ML-HSE06 hybrid DFT predicts that TiGa<sub>4</sub>O<sub>8</sub> (C2/m) has an estimated E<sub>gap</sub> of 4.2 eV.

ML-HSE06 with spin–orbit coupling gives the InAsP (P fraction 0.4375)/AlGaAs (Al fraction 0.75) heterojunction, coherently strained to (001)-oriented In<sub>0.0625</sub>Ga<sub>0.9375</sub>As (remark: this method failed a lab check) an E<sub>c</sub>(Al<sub>0.75</sub>Ga<sub>0.25</sub>As) - E<sub>c</sub>(InAs<sub>0.5625</sub>P<sub>0.4375</sub>) of 0.7 eV.

ML-r2SCAN meta-GGA gives FeIn<sub>3</sub>Zn<sub>2</sub>Sb<sub>4</sub> (P-6m2) a G of 16 GPa.

ML-r2SCAN+rVV10 gives Pm-3m NdZn(100) on P63/mmc InGaO3(0001) (remark: this method failed a lab check) a work of separation (WoS) of 3.4 J/m2.

ML-r2SCAN+rVV10 predicts that HfCu<sub>3</sub>O<sub>5</sub> (P2<sub>1</sub>) has a m<sub>h</sub>* of 5 m0.

ML-RPBE predicts that a Sn<sub>3</sub>ZnBa<sub>3</sub>(20-1) slab (C2/m) has a N adsorption energy (RPBE) of 0.6 eV.

ML-r2SCAN with hybrid band edges gives amorphous Si0.9Dy0.1N1.3 on 4H-SiC (remark: a learned potential made the glass; this method failed a lab check; 4f levels left out) an E<sub>c</sub>(Si<sub>0.9</sub>Dy<sub>0.1</sub>N<sub>1.3</sub>) - E<sub>c</sub>(4H-SiC) of 1.2 eV.

ML-r2SCAN+rVV10 on a learned potential's paths gives vacancy-mediated silver self-diffusion in GaMgAgSe<sub>3</sub> (Cm) (ion charge: 1, path: the easiest) a diffusion barrier of 0.5 eV.

ML-r2SCAN meta-GGA gives ZnAg<sub>7</sub>Cu<sub>4</sub> (P-1) a G of 32 GPa.

ML-r2SCAN meta-GGA gives amorphous La54Si46 oxide (remark: a learned potential made the glass) an energy of formation of -3.4 eV atom⁻¹.

ML-r2SCAN with HSE06 band edges gives a FeNi<sub>3</sub>/GaAs (110) Schottky junction (remark: this method failed a lab check) a Schottky barrier height for electrons of 0.6 eV.

ML-r2SCAN meta-GGA gives a Pt<sub>7</sub>Pd<sub>2</sub>(2-1-12) slab (P-31m) a γ<sub>surf</sub> of 1.8 J/m2.